# Neural-network predictions for known or invented materials

ML-r2SCAN+rVV10 run on K₃Bi₃SnS₈ [R3̄m] finished: E_f = -0.87 eV per atom
ML-DFT-r2SCAN run on NbMn₄Fe [F4̄3m] finished: Drude plasma frequency = 2.05 eV
ML-r2SCAN+rVV10 run on C15H17CdBrN5 [P-1] finished: CBM effective mass = 7.7 m_0
ML-r2SCANh run on TiV₁₂Si₃O₂₉ [P3₁21] finished: electronic dielectric constant = 5.27
ML-DFT-HSE06 run on MgFe3Co3Ni6Pt [C2] finished: predicted band gap = 0.00 eV
ML-r2SCAN+rVV10 run on ScInO₃ [R3m], neutral missing O atom, O-rich finished: formation enthalpy = 4.67 eV
an ML model of a learned potential run on glassy Si₀.₈₃La₀.₀₈Ti₀.₀₅Mg₀.₀₄Ox finished: mass density = 2.53 g/cm^3
ML-DFT-HSE06 run on TlCaAl₅O₁₀ [P2₁/c] finished: predicted band gap = 3.99 eV